Machine-learning estimates, not calculations

- Sc(0001) on Hf-terminated aluminium diboride-structured HfB2(0001): surrogate r2SCAN+rVV10 (remark: this method has passed no lab check, and failed one on pairs that react) work of separation 3.71 J/m^2
- P4/nmm PaAs2(001) on I41/a BaMoO4(001): surrogate r2SCAN+rVV10 (remark: this method failed a lab check: work of separation) work of separation 1.34 J/m^2
- IrO2(101) (P4_2/mnm) on ZrNi3(0001) (P6_3/mmc): surrogate r2SCAN+rVV10 work of separation 3.9 J/m^2
- Sr2TiO4(001) (I4/mmm) on AgScSe2(10-14) (P-3m1): surrogate r2SCAN+rVV10 work of separation 0.86 J/m^2